Surrogate-model predictions

At the ML-estimated r²SCAN+rVV10 level, tetragonal Pt₃Ge(112) covered by tetragonal MoB(001) shows a work of separation of 3.6 J/m².